TaPd5Sc2 (space group Pbam, no. 55) by ML-DFT-r2SCAN → ε_2 at 2 eV excluding the intraband (Drude) term 19.9
Pnma GdAlO3(100) on Pnma GeS(100), fit 2 by ML-r2SCAN+rVV10 → interface dipole potential -0.36 eV
MgY on InAlP2(110) by ML-r2SCAN with HSE06 band edges (remark: this method failed a lab check) → p-type SBH 1.38 eV
Ca2Sb3AuSi4 (space group P-4m2) by ML-DFT-r2SCAN → reflectance at a wavelength of 450 nm 52.4 %